These calculated values have been blurred a little, so none is exact

Within approximate DFT-HSE06, a S substitutional on O neighboring an O vacancy defect in monoclinic HfO2 (remark: a level of S_O–v_O may be missing) is found to have an association energy for (S_{O}–Vac_{O})′′ formed from S_{O}′ + Vac_{O}′ (positive = bound) of 0.29 eV.
Within approximate DFT-HSE06, a Cl substitutional on C neighboring a vanadium substitutional on Si in 4H-SiC is found to have an association energy for (Cl_{C}–vanadium_{Si})′ formed from Cl_{C}^× + vanadium_{Si}′ (positive = bound) of 1.4 eV.
Within approximate DFT-HSE06, an Al vacancy defect neighboring H in an interstitial position in θ-Al2O3 [No. 12] is found to have an association energy for (Vac_{Al}–H_{i})^× formed from Vac_{Al}′ + H_{i}^• (positive = bound) of 1.73 eV.
Si on Zr's site next to Ti on Zr's site in monoclinic ZrO2 [P21/c] was studied in approximate DFT-HSE06 (remark: the host may rearrange around Si_Zr–Ti_Zr(+2)), where its association energy for (Si_{Zr}–Ti_{Zr})^•• formed from Si_{Zr}^• + Ti_{Zr}^• (positive = bound) equals 0.45 eV.